At the ML-r²SCAN level, tetragonal ZrTa2In4 (I4/mmm) shows a longitudinal sound speed of 4.5 km/s. According to ML-r2SCAN+U, orthorhombic NaBaAsO4 (Pnma) has a minimum lattice thermal conductivity of 0.9 W/(m K). According to ML-r2SCAN+rVV10, Ir(RbF2)F4 (C2/m) has a cohesive energy of 3.9 eV/atom. At the ML-DD-r2SCANH with spin-orbit coupling level, orthorhombic Y7ScIn8Ag16S32 (I222) shows an excess of the least direct gap over the band gap by DD-r2SCANH of 0.01 eV. According to ML-r²SCAN, rhombohedral CsBO2 (R-3c) (at a temperature of 300 K) has a tunnelling percent of conductivity of 36. According to ML-r2SCAN+rVV10, triclinic Ca10H15LiMo2S (P-1) has a Poisson ratio of 0.24. At the ML-r²SCAN level, monoclinic Cr2SiSe5 (P21/m) shows a r2SCAN gap without the coupling of 0.9 eV. According to ML-r2SCAN+rVV10, triclinic C26H24MnF2Sb4O8 (P-1) has a magnetic moment of 0.04 μB per atom. At the ML-r²SCAN level, tetragonal Cd5Zn4Bi (P4/mmm) shows a wavelength (dip in reflectance) of 522 nm. According to ML-r²SCAN, the (013) surface of LaO2 (Pnma) has a predicted gap at face of 2.4 eV. At the ML-r2SCAN shifted to the HSE06 gap level, orthorhombic RbBeScSe3 (Cmcm) shows a birefringence at long wavelengths of 0.20. At the ML-r²SCAN level, orthorhombic Y3GaNi (Cmcm) shows a Debye temperature of 268 K. According to ML-r²SCAN, tetragonal Nb5CuB2 (I4/mcm) has a size of the spin polarisation at Fermi level of 3 %. At the ML-r²SCAN level, orthorhombic La3ZnO (Pnma) shows a rms Fermi velocity of 2.9 ×10⁵ m/s. According to ML-r²SCAN, orthorhombic Al2HfO3 (Cmc21) has a magnetic moment of 0.00 μB per atom. According to ML-r²SCAN, monoclinic Mg4Al5Zn2Cu2 (P2/m) has a hydrostatic bulk modulus of 71 GPa. At the ML-r²SCAN level, tetragonal TiTcIr2Ga2 (I4mm) shows an absorption of a small sphere in water (400 to 700 nm) of 7.4 μm²/μm³. According to ML-r2SCAN+rVV10 shifted to the HSE06 gap, monoclinic In2NiGeSe6 (C2/c) has a direct absorption at 589 nm of 18 per μm. At the ML-r2SCAN+D4 level, orthorhombic Ca3TaNbTe3 (Cmcm) shows a magnetic moment of 0.00 μB per atom. At the ML-r2SCAN+rVV10 level, P3121 Te(10-10) on Ia-3 In2O3(100), fit 2 shows a shortest distance across of 2.0 Å. According to ML-r2SCAN shifted to the HSE06 gap, hexagonal AlCrO4F (P63/mmc) has a predicted onset above band gap of 0.14 eV. According to ML-r²SCAN, monoclinic Mg2B5C5 (P21/m) has a volume of 9.0 Å³ per atom. According to ML-r²SCAN, tetragonal Ti2CrCu (P4/mmm) has a Young's modulus of 128 GPa. At the ML-r2SCAN+rVV10 level, orthorhombic Ba2MnZrS5 (Cmc21) shows a predicted gap slope with log volume of 2.9 eV.